1L ZrSe2 supported on W(100) was studied in ML-r2SCAN+rVV10 with HSE06 band edges (remark: this method failed a lab check), where its barrier height ΦBn equals 0.4 eV.
KCr3N4 (P-3m1) was studied in ML-DFT-r2SCAN, where its formation enthalpy equals -0.5 eV/atom.
the interface of AlxGa1−xAs (x = 0.5) with AlxGa1−xAs (x = 0.625) grown on GaAs(001) was studied in ML-HSE06 with spin–orbit coupling (remark: this method failed a lab check), where its valence band step from Al0.625Ga0.375As to Al0.5Ga0.5As equals 0.1 eV.
Ge0.78Al0.12Y0.1O1.89 glass was studied in an ML model of a learned potential, where its mass per unit volume equals 3.5 g cm⁻³.
Within ML-DFT-r2SCAN, Al0.41Sn0.35Ga0.24O1.675 glass (remark: a learned potential made the glass) is found to have a dielectric constant κ (static) of 12.
the interface of PbZrxTi1−xO3 (x = 0.5) with BaSnxTi1−xO3 (x = 0.5) grown on PbHfO3(001) was studied in an ML model of a dielectric-dependent hybrid with spin–orbit coupling (remark: this method failed a lab check), where its conduction band step from PbZr0.5Ti0.5O3 to BaSn0.5Ti0.5O3 equals 0.4 eV.
SiO2 covered by Cd3Mg was studied in ML-DFT-r2SCAN (remark: a learned potential made the glass), where its unrelaxed Wad equals 0.5 J m⁻².
Within ML-DFT-r2SCAN, Al2O3 covered by crystalline Zr3AlC4 (remark: a learned potential made the glass; this method failed a lab check) is found to have an EWF of 3.5 eV.
Within an ML model of the study of adsorption in HSE06 (starting from r2SCAN's structures), the (102) surface of Ni2FeSiSe4 (I-42m) is found to have a HSE06 adsorption energy of OH of -0.2 eV.
the interface of AlAs1−xSbx (x = 0.25) with CdxMg1−xTe (x = 0.9375) grown on CdSe0.5Te0.5(001) was studied in ML-HSE06 with spin–orbit coupling (remark: this method failed a lab check), where its valence band step from Cd0.9375Mg0.0625Te to AlAs0.75Sb0.25 equals 0.2 eV.
Within ML-DFT-r2SCAN, Sc2Hf5N8 (Immm) is found to have a K0 of 239 GPa.
amorphous Co50B32Y18 was studied in ML-DFT-r2SCAN (remark: a learned potential made the glass; the modulus is about 15% above a fully relaxed glass's), where its modulus of elasticity equals 136 GPa.